Surrogate-model predictions

ML-estimated r2SCAN+rVV10 predicts that orthorhombic Cs2P3(001) with a tetragonal V5Si3(101) overlayer (remark: this method failed a lab check: work of separation) has a work of separation of 0.51 J/m². ML-estimated r2SCAN+rVV10 gives cubic MgCu2(111) with a tetragonal MoO2(101) overlayer a work of separation of 2.33 J/m². ML-estimated r2SCAN+rVV10 gives cubic ZnAl2O4(111) with a cubic Fe(100) overlayer (remark: this method failed a lab check: work of separation) a work of separation of 2.09 J/m². ML-estimated r2SCAN+rVV10 predicts that tetragonal TiH2(101) with a tetragonal Hf2Si(101) overlayer has a work of separation of 2.37 J/m². ML-estimated r2SCAN+rVV10 gives CoAl(110) on SiO2(001) (α-cristobalite structure) (remark: this method failed a lab check: a work of adhesion's change between two substrates) a work of separation of 2.09 J/m². ML-estimated r2SCAN+rVV10 gives cubic Pt(111) with a cubic Nb3Au(100) overlayer a work of separation of 5.14 J/m². ML-estimated r2SCAN+rVV10 gives tetragonal CdSnAs2(100) with an orthorhombic KAuO2(010) overlayer a work of separation of 0.23 J/m². ML-estimated r2SCAN+rVV10 gives cubic LaMg3(110) with a tetragonal NbPd3(112) overlayer a work of separation of 2.95 J/m². ML-estimated r2SCAN+rVV10 gives orthorhombic Cu3Sn(100) with a hexagonal LaZn5(0001) overlayer a work of separation of 2.6 J/m². ML-estimated r2SCAN+rVV10 gives P63/mmc AgAlO2(10-10) on I-42m Cu2ZnGeSe4(101) a work of separation of 0.66 J/m². ML-estimated r2SCAN+rVV10 gives orthorhombic CuSe2(010) with an orthorhombic CoGe2(111) overlayer a work of separation of 0.98 J/m². ML-estimated r2SCAN+rVV10 predicts that Pbcm PbO(100) on I4/mmm Li2CN2(101) has a work of separation of 0.3 J/m². ML-estimated r2SCAN+rVV10 gives orthorhombic CrB4(001) with a cubic CoSi2(110) overlayer a work of separation of 3.67 J/m². ML-estimated r2SCAN+rVV10 gives tetragonal Ta5Si3(110) with a cubic LuRh2(110) overlayer a work of separation of 5.27 J/m². ML-estimated r2SCAN+rVV10 gives P6/mmm YbSi2(10-11) on Fm-3m Pt(110) a work of separation of 4.69 J/m². ML-estimated r2SCAN+rVV10 gives cubic CoCr2O4(100) with a cubic LiCl(100) overlayer a work of separation of 1.1 J/m². ML-estimated r2SCAN+rVV10 gives trigonal SrZn2P2(0001) with an orthorhombic Ni2Si(001) overlayer (remark: this method failed a lab check: work of separation) a work of separation of 2 J/m². ML-estimated r2SCAN+rVV10 gives hexagonal WC(10-10) with a monoclinic HfTe3(001) overlayer a work of separation of 0.64 J/m². ML-estimated r2SCAN+rVV10 predicts that monoclinic YNbO4(010) with a tetragonal Y2BiO2(101) overlayer (remark: this method failed a lab check: work of separation) has a work of separation of 1.1 J/m². ML-estimated r2SCAN+rVV10 predicts that trigonal Ta2C(0001) with a hexagonal Er(10-10) overlayer has a work of separation of 3.5 J/m². ML-estimated r2SCAN+rVV10 predicts that P4/nmm Ta2Se(001) on Pm-3m YPt3(100) has a work of separation of 1.52 J/m². ML-estimated r2SCAN+rVV10 gives cubic Ca(111) with a cubic YSe(100) overlayer a work of separation of 0.83 J/m². ML-estimated r2SCAN+rVV10 gives Pm-3m HoHg(100) on Pnma Ir2Si(100) a work of separation of 4.47 J/m². ML-estimated r2SCAN+rVV10 predicts that cubic Ra(110) with a trigonal Ti2O(0001) overlayer has a work of separation of 1.74 J/m².